orthorhombic K$_{2}$CaHgSbAs (Pmc2$_{1}$, No. 26), point defect V$_\text{As}$, in the growth environment that most promotes this defect / ML-r2SCAN+rVV10 with HSE06 band edges (remark: further charges may be stable) / defect formation energy at mid-gap: 0.90 eV
orthorhombic TiZr$_{7}$O$_{16}$ (Immm, No. 71), point defect Mo$_\text{Zr}$ / an ML model of the study of a defect (r2SCAN, against HSE06's band edges) (remark: further charges may be stable) / defect formation energy (DFE) with E$_{F}$ at the center of the band gap, under defect-favoring growth conditions: -0.31 eV
K2Hf2Se5 (Cmc21), Ti on Hf's site / an ML model of the study of a defect (r2SCAN, against HSE06's band edges) (remark: further charges may be stable) / defect formation energy (DFE) with E$_{F}$ at the center of the band gap, under defect-favoring growth conditions: 0.28 eV
orthorhombic zinc monoarsenide, point defect Mo$_\text{As}$, in the growth environment that most promotes this defect / ML-r2SCAN with HSE06 band edges (remark: further charges may be stable) / defect formation energy at mid-gap: 3.50 eV
tetragonal Mg$_{2}$Hg$_{3}$S$_{5}$ (I$\bar{4}$m2, No. 119), point defect H$_\text{i}$, in the growth environment that most promotes this defect / ML-r2SCAN+rVV10 with HSE06 band edges (remark: further charges may be stable) / defect formation energy at mid-gap: 0.66 eV
monoclinic Ba$_{2}$MgGa$_{2}$P$_{4}$ (C2/m, No. 12), point defect Li$_\text{Mg}$, in the growth environment that most promotes this defect / ML-r2SCAN with HSE06 band edges (remark: further charges may be stable) / defect formation energy at mid-gap: 0.48 eV
hexagonal W2TcSe6 (P-6m2, hexagonal), W-on-Tc antisite, at the chemical potential limit most favorable to the defect / ML-r2SCAN+rVV10 with HSE06 band edges (remark: further charges may be stable) / defect formation energy at mid-gap: 0.07 eV
orthorhombic hafnium titanate (P2$_{1}$2$_{1}$2, No. 18), point defect H$_\text{i}$ / an ML model of the study of a defect (r2SCAN, against HSE06's band edges, with one trapped carrier's self-interaction removed) (remark: further charges may be stable) / defect formation energy (DFE) with E$_{F}$ at the center of the band gap, under defect-favoring growth conditions: -0.19 eV